Estimated by a model fitted to DFT

Formula, Theory, Remark, Result
bcc Nb(110)/hexagonal MoN(10-10) junction, ML-r²SCAN+rVV10, -, separation work 4.8 J m⁻²
trigonal IrGe4(10-11)/hexagonal VP(10-10) junction, ML-r²SCAN+rVV10, -, separation work 1.71 J m⁻²
Rh(111)/VB(111) (CrB type), ML-r²SCAN+rVV10, "this method has passed no lab check, and failed one on pairs that react", ideal work of separation (W_sep) 5.15 J m⁻²
half-Heusler DyNiSb(110)/orthorhombic Na2PtO2(001) junction, ML-r²SCAN+rVV10, -, separation work 1.24 J m⁻²
fluorite-type PtIn2(111)/hexagonal Sc5Ge3(0001) junction, ML-r²SCAN+rVV10, -, separation work 2.69 J m⁻²
tetragonal LaOBr(001)/tetragonal BaTiO3(110) junction, ML-r²SCAN+rVV10, -, separation work 0.37 J m⁻²
Pm-3m NdCd(100) on Fm-3m HgPo(100), ML-r²SCAN+rVV10, -, separation work 2.43 J m⁻²
fcc Th(111)/α-MoGe2(001) junction, ML-r²SCAN+rVV10, -, separation work 3.64 J m⁻²
WC-type ZrTe(10-10)/trigonal HfS2(0001) junction, ML-r²SCAN+rVV10, this method failed a lab check: work of separation, separation work 0.29 J m⁻²
monoclinic MoO2(10-1)/orthorhombic BaZnF4(110) junction, ML-r²SCAN+rVV10, this method failed a lab check: work of separation, separation work 0.79 J m⁻²
K(110) on TiO2(001) (anatase structure), ML-r²SCAN+rVV10, this method failed a lab check: a work of adhesion's change between two substrates, ideal work of separation (W_sep) 1.23 J m⁻²
tetragonal CdZnTe2(100) [zincblende (110)]/zircon-type HfSiO4(101) junction, ML-r²SCAN+rVV10, -, separation work 0.59 J m⁻²
fcc Ac(100)/tetragonal TiH2(112) junction, ML-r²SCAN+rVV10, -, separation work 1.61 J m⁻²
C2/c YNbO4(010) on P21/m Zn3Mo2O9(001), ML-r²SCAN+rVV10, -, separation work 1.06 J m⁻²
I4/mmm Pt2Si(100) on R-3m PtCoO2(01-12), ML-r²SCAN+rVV10, -, separation work 2.07 J m⁻²
tetragonal TaO2(100)/orthorhombic Co2Si(101) junction, ML-r²SCAN+rVV10, -, separation work 2.06 J m⁻²
fcc Co(110)/cubic In2O3(110) junction, ML-r²SCAN+rVV10, this method failed a lab check: work of separation, separation work 2.43 J m⁻²
rhombohedral InSe(0001)/rhombohedral RbLuSe2(0001) junction, ML-r²SCAN+rVV10, -, separation work 0.27 J m⁻²
cubic MgAg(110)/tetragonal WSi2(001) junction, ML-r²SCAN+rVV10, -, separation work 2.45 J m⁻²
cubic Ca(100)/trigonal SrMg2Sb2(0001) junction, ML-r²SCAN+rVV10, this method failed a lab check: work of separation, separation work 1 J m⁻²
rhombohedral Bi(0001)/rhombohedral TlErS2(0001) junction, ML-r²SCAN+rVV10, this method failed a lab check: work of separation, separation work 0.25 J m⁻²
hexagonal LaGa2(10-11)/cubic PbTe(111) junction, ML-r²SCAN+rVV10, this method failed a lab check: work of separation, separation work 0.92 J m⁻²
orthorhombic TiSi(001)/cubic MgAg(100) junction, ML-r²SCAN+rVV10, -, separation work 2.14 J m⁻²
hexagonal Cd(10-11)/orthorhombic Sc2Te3(001) junction, ML-r²SCAN+rVV10, this method failed a lab check: work of separation, separation work 0.6 J m⁻²
Hf(0001)/LiNbO3(11−20) (lithium niobate type), ML-r²SCAN+rVV10, this method failed a lab check: a work of adhesion's change between two substrates, ideal work of separation (W_sep) 2.78 J m⁻²
hexagonal Zr5Al3C(10-10)/tetragonal Mo5Si3(110) junction, ML-r²SCAN+rVV10, -, separation work 3.52 J m⁻²
Au(111)/NaCl(001) (rock salt type), ML-r²SCAN+rVV10, this method failed a lab check: a work of adhesion's change between two substrates, ideal work of separation (W_sep) 0.41 J m⁻²
orthorhombic Ta5B6(010)/tetragonal YB4(001) junction, ML-r²SCAN+rVV10, -, separation work 3.37 J m⁻²
orthorhombic V3B4(110)/cubic HfN(100) junction, ML-r²SCAN+rVV10, -, separation work 2.76 J m⁻²
P-3m1 HfTe2(0001) on Pm-3m MgAg(100), ML-r²SCAN+rVV10, -, separation work 0.9 J m⁻²
hexagonal Ho(0001)/bcc Li(110) junction, ML-r²SCAN+rVV10, -, separation work 1.53 J m⁻²
hexagonal Pt2Ge(10-10)/cubic HfC(100) junction, ML-r²SCAN+rVV10, -, separation work 2.92 J m⁻²